Sr2Cu [I4/mcm] by ML-r2SCAN+rVV10 -> formation energy per atom 0.05 eV/atom
IrO$_2$(110)/1L-h-BN contact by ML-r2SCAN+rVV10 -> work of separation without relaxation 0.70 J/m2